Within ML-DFT-r2SCAN, Sc2Ni2Ir6Rh5 (space group P3m1) is found to have a predicted band gap of 0.00 eV.